Learned estimates of DFT results for real and hypothetical materials (not simulated directly).

Within ML-DFT-r2SCAN, Fe6Pd24PtAu in P4/mmm is found to have an estimated E_gap with SO coupling of 0.00 eV.
Within ML-DFT-r2SCAN, NiRu2Ir3 in P21/m, no. 11 is found to have a width of the hyperbolic frequency range of 0.000 eV.
Within ML-DFT-r2SCAN, Fe2Ru in Fd-3m, no. 227 is found to have an elastic stiffness C12 of 153 GPa.
ordered Zr1.5Ti1.5Au in Pmm2, no. 25 was studied in ML-DFT-r2SCAN, where its average sound speed v_avg equals 2.94 km s⁻¹.
Pu2Ti2Al3Ir2 in C2/m was studied in ML-DFT-r2SCAN, where its interconnect figure of merit ρλ equals 39.6 ×10⁻¹⁶ Ω m².
La3CoGaS7 in P63, no. 173 (T = 300 K) was studied in ML-DFT-r2SCAN, where its κL equals 1.36 W/m·K.
Within ML-DFT-r2SCAN, MgUTiNb4In in Pmmm is found to have an imaginary dielectric function ε2 (interband only) at 3 eV of 17.8.
Within ML-DFT-r2SCAN, Mg3RhLi2Al3 in P-62m, no. 189 is found to have a total density of states (TDOS) at EF of 0.340 per eV per atom.
Within ML-DD-r²SCANH with spin-orbit coupling, Ge4PdS6 in Cc is found to have a DD-r2SCANH minimum direct gap minus fundamental gap of 0.116 eV.
Within ML-DFT-r2SCAN, Cs3MoI7 in Fmm2, no. 42 is found to have a mean atomic volume of 47.2 Å^3/atom.
BiYbO3 in Pnma, no. 62 was studied in ML-DFT-r2SCAN, where its estimated direct-gap volume deformation potential aV equals -0.71 eV.
Within ML-DD-r²SCANH with spin-orbit coupling, AgInSnSe4 in I-4, no. 82 is found to have a DD-r2SCANH minimum direct gap minus fundamental gap of 0.000 eV.
Within ML-r²SCAN+rVV10, CdBi2Se4 in Cmcm is found to have an estimated Eg^dir (with SOC) of 0.43 eV.
Within ML-DFT-r2SCAN, Mn5Si2 in R-3, no. 148 is found to have a total density of states (TDOS) at EF of 0.62 per eV per atom.
Within ML-DFT-r2SCAN, Y2Zr2TiCuIr6 in Cm, no. 8 is found to have a ρλ along the worst axis of 29.3 ×10⁻¹⁶ Ω m².
ScCo2As2 in P4/mbm, no. 127 was studied in ML-DFT-r2SCAN, where its width of the hyperbolic frequency range equals 0.000 eV.
non-crystalline germanium-silicon-sulfur (25 at.% Ge, 38 at.% Si and 37 at.% S) was studied in ML-r²SCAN+rVV10 (remark: a learned potential made the glass), where its average coordination number equals 3.2.
Within ML-DFT-r2SCAN, Na6WN4 in P42/nmc, no. 137 is found to have a DOS effective mass md* of the conduction band of 0.57 m₀.
Within ML-r²SCAN+rVV10 shifted to the HSE06 gap, C6H10INO in C2/c, no. 15 is found to have an optical anisotropy Δn (589 nm) of 0.188.
Within ML-DFT-r2SCAN, MoPd5In4 in P4/mmm, no. 123 is found to have an imaginary dielectric function ε2 (interband only) at 0.5 eV of 80.
Within ML-r²SCAN+rVV10, YScTl2Te4 in C2/m, no. 12 is found to have an average phonon frequency of 93 cm^-1.
HfInZn in Cmcm was studied in ML-DFT-r2SCAN, where its imaginary dielectric function ε2 (interband only) at 5 eV equals 10.3.
Zn3(BH4)3(BO3) in Cmc21 was studied in ML-DFT-r2SCAN, where its ΣI_IR equals 6578 km/mol.
Within ML-DFT-r2SCAN, Na2PbTeO6 in P21/c, no. 14 is found to have a vibrational Helmholtz energy A_vib at 298 K of 28 meV/atom.